Learned estimates of DFT results for known or invented materials (not simulated directly).

* TlGa7As4P4 (space group I4_1), As_Ga + Ga_As antisite pair, charge: 0: ML-r2SCAN+rVV10 energy cost of swapping two nearby atoms 2.36 eV
* (010) Cd2InHf5 surface (space group Cm): ML-RPBE E_surf 1.31 J m⁻²
* ZrMn3Nb4 (space group P4/mmm): ML-r²SCAN B0 138 GPa
* Pt2Te3 (0001)/LaCuOSe (101) Schottky contact: ML-r2SCAN+rVV10 with HSE06 band edges (remark: this method failed a lab check) n-type barrier height 2.13 eV
* Zn4TeSe3 (space group P-43m), N_Te: ML-r2SCAN+rVV10 with HSE06 band edges (remark: further charges may be stable) acceptor level (0/-) above Ev 0.07 eV
* Mg36Zr4IrN3 (space group P-3m1), (10-12) surface: ML-r²SCAN r²SCAN adsorption energy of F -2.55 eV
* Zr3Nb2N6 (space group I4/mmm), (001) surface: ML-r²SCAN r2SCAN Ead(H2O) -0.79 eV
* Co (10-10) contact to arsenene monolayer: ML-r2SCAN+rVV10 with HSE06 band edges (remark: this method failed a lab check) n-type barrier height 0.82 eV
* Ba6Gd4Bi2O15 (space group P-43m): ML-r2SCAN+rVV10 B0 90 GPa
* CsKAsP2 (space group Fmmm): ML-r2SCAN+rVV10 elastic shear modulus 9.1 GPa
* melt-quenched amorphous Si–B–P (58 at.% Si, 21 at.% B and 21 at.% P): ML-r²SCAN (remark: a learned potential made the glass) volumetric mass density 3.72 g/cc
* SrBr2 (110) deposited on cubic ZrO2 (111): ML-r2SCAN+rVV10 with HSE06 band edges valence band offset of SrBr2 with respect to ZrO2 0.86 eV
* Sr6Al4Cd3B6O24 (space group Cmc21), temperature: 300: ML-r²SCAN isotopically pure average lattice thermal conductivity at room temperature (r2SCAN, BTE) 2.10 W m-1 K-1
* (40-1) K2Li2PuSe4 surface (space group C2/m): ML-r2SCAN+rVV10 E_surf 0.43 J m⁻²
* NiV2 (space group P-3m1): ML-r²SCAN B0 200 GPa
* Na3Sc2IrO6 (space group C2/m): ML-r²SCAN effective mass of electrons 3.2 mₑ
* Cs4RbCuO2Se (space group P4/mmm): ML-r2SCAN+rVV10 effective hole mass 2.31 mₑ
* (201) W3B2 surface (space group P4/mbm): ML-r²SCAN r²SCAN adsorption energy of Cl -1.72 eV
* film of La3In on Ga2AsP (110): ML-r2SCAN with HSE06 band edges (remark: this method failed a lab check) n-type barrier height 0.99 eV
* Fe(110) on OsO2(110) (rutile structure): ML-r2SCAN+rVV10 (remark: this method failed a lab check) W_sep 3.38 J m⁻²
* Na5InO4 (space group Pmmn): ML-r2SCAN and HSE06 static relative permittivity 6.48
* film of Pd2As on Ge (001): ML-r2SCAN with HSE06 band edges (remark: this method failed a lab check) n-type barrier height 0.64 eV
* LuSbO3 (space group C2/c): ML-r²SCAN predicted electronic band gap 3.34 eV
* (11-1) SrY2Al2SO6 surface (space group P1), from the bulk band edges: ML-r²SCAN VBM depth below vacuum 5.30 eV
* CuZrNiS4 (space group Imma): ML-r²SCAN elastic shear modulus 33.1 GPa
* Pu(SeO3)2 (space group P21/c): ML-r²SCAN effective hole mass 6.0 mₑ
* melt-quenched amorphous Ge–Sb–Te–S (26 at.% Ge, 13 at.% Sb, 12 at.% Te and 49 at.% S): ML-r2SCAN with HSE06's shift (remark: a learned potential made the glass; this method failed a lab check) predicted Tauc optical gap 1.40 eV
* Ga2GeTe (space group Pmc2_1): ML-r2SCAN+rVV10 B0 53 GPa
* SrCaMgP2 (space group Cmc21), interstitial Li: an ML model of the study of a defect (r2SCAN+rVV10, against HSE06's band edges) (remark: further charges may be stable) defect formation energy E_f (EF at midgap, most favorable chemical potentials) 0.06 eV
* (31-2) KSr4S5 surface (space group C2/m): ML-r2SCAN+rVV10 VBM depth below vacuum 4.41 eV
* Mn9Fe3Bi4 (space group Pm-3n), Bi and Fe on each other's sites, charge: 0: ML-r²SCAN energy cost of swapping two nearby atoms 1.47 eV
* Sb4MoWO16 (space group P-4m2): ML-r²SCAN formation energy from the elements -1.66 eV per atom